Estimates only: a machine-learned model predicted what each named method would give, and no value below is a calculation or measurement. Some random noise has been added.

We report the ML-HSE06 interstitial trapping energy (energy before capture minus energy after, neutral charge states throughout) for one B atom in an interstitial position attached to a monovacancy with two N substituted in its first shell in Ge as 4.0 eV.
With exchange and correlation described by ML-HSE06, the defect binding energy (pair and separate parts all uncharged, positive means bound) for Ge containing one C atom in place of a host Ge atom and one S atom in an interstitial position as nearest neighbours is 1.3 eV.
Entry for the nearest-neighbour pair of the Zr_i defect and a substitutional Br atom in germanium: ML-HSE06 defect binding energy (pair and separate parts all uncharged, positive means bound) = about 2.2 eV.
Here the neutral-pair binding energy for SiGe, ordered as zinc blende (the real alloy is random) containing one Sc atom in place of a host Si atom and one Hf atom in an interstitial position as nearest neighbours is given by ML-HSE06 as 1.62 eV.
ML-HSE06 predicts the neutral-interstitial binding energy for the Zr interstitial bound to a complex of one vacancy and two Ge on adjoining lattice sites in Si (Fd-3m) to be 3.2 eV.
The interstitial detachment energy (cost of moving the added interstitial far from the cluster, all species neutral) obtained with ML-HSE06 for the MgV complex in Ge (Fd-3m) with the Li interstitial attached is about 1.36 eV.
For a single Pd interstitial with an interstitial F atom as its nearest neighbour in germanium, the pair binding energy (energy of the isolated neutral defects minus that of the neutral pair) expected from ML-HSE06 is 0.7 eV.
The table lists the ML-HSE06 neutral complex binding energy for Cu at a site normally held by Ge immediately neighbouring a single Pt atom replacing Ge in Ge as about 0.4 eV.
Here the pair dissociation energy (energy needed to split the neutral pair into isolated neutral defects) for an extra Pd atom between lattice sites and a single Sc interstitial in adjacent positions in the Si lattice is given by ML-HSE06 as about 1.27 eV.
Using ML-HSE06, we find that the incremental interstitial binding energy for an extra Cu atom between lattice sites attached to a single SV defect in germanium (remark: all defects neutral) is 3.61 eV.
At the ML-HSE06 level, the complex binding energy (sum of the two neutral formation energies minus that of the neutral pair) for substitutional Ba on the Ge site directly beside Li on a host lattice site in Ge (Fd-3m) is 2.8 eV.
Estimated incremental binding energy (separate cluster and interstitial minus the combined complex, all neutral) for silicon containing one Ti atom in an interstitial position attached to the dopant-decorated vacancy Ge2V (ML-HSE06): about 3.0 eV.
ML-HSE06 puts the pair binding energy (energy of the isolated neutral defects minus that of the neutral pair) for a defect pair in SiGe, ordered as zinc blende (the real alloy is random) with the N-on-Ge substitution next to La on the Si sublattice at 3.63 eV.
